Machine-learning estimates, not calculations

| Compound | Symmetry | System | Method | Remark | Result |
|---|---|---|---|---|---|
| 4H-SiC | - | F_C substitution paired with a Cl interstitial | surrogate HSE06 | - | complex binding energy for total charge -1 2.75 eV |
| HfO2 | Pca21 | Si migration by the interstitial mechanism, polar orthorhombic, charge +2 | ML-estimated HSE06 | - | migration barrier 1.9 eV |
| Al2O3 | C2/m | +3 state of diffusing Sb interstitials, θ-phase | ML-predicted r2SCAN | - | diffusion barrier 1.49 eV |
| monoclinic ZrO2 | - | Al-on-Zr substitution with Si at a site normally held by Zr as its nearest neighbour | ML-estimated HSE06 | shallow levels aren't counted | position of the +2/+1 level above the VBM 0.43 eV |
| wurtzite GaN | P63mc | Mg occupying one Ga site adjacent to Zr substituting for Ga | estimated HSE06 | - | binding energy for all-neutral constituents 3.6 eV |
| wurtzite AlN | - | Ge_Al-K_i complex | ML-HSE06 | shallow levels aren't counted | E(-1/-2) − E_VBM 5.5 eV |
| α-quartz SiO2 | - | Zr in place of one Si atom beside substitutional Si on the O sublattice | estimated HSE06 | - | binding energy of the complex formed via Si_O(0) + Zr_Si(0) → Si_O–Zr_Si(0) 0.41 eV |